Approximate values: calculated results with some random noise added.

Method: approximate HSE06 + SOC; property: CBM of In0.625Al0.375P relative to AlP0.625Sb0.375; structure: the AlP1−xSbx (x = 0.375)/InxAl1−xP (x = 0.625) heterojunction, strained to In0.125Al0.875As (001); value: about 0.42 eV.
The approximate r²SCAN value of the site energy w.r.t. the main interface site (substitutional, bulk-like Si) for Bi in place of Ge or Si at the interface of Si0.5Ge0.5 on Si(111) (1.95×10¹⁴ per cm²) (remark: the alloy is an ordered stand-in) is 0.04 eV.
[approximate HSE] The trap level Et − Ev (-1/-3) for a Ga vacancy neighboring substitutional S on the O site (VGa–SO) in monoclinic gallium sesquioxide (remark: S_O–v_Ga can rearrange into a lower defect) is 3.26 eV.
If approximate r²SCAN is used for substitutional C on the As site neighboring substitutional C on the As site (CAs–CAs) in CuAu-type InGaAs2 (an ordered alloy), the resulting trap level Et − Ev (+2/-2) is -0.2 eV.
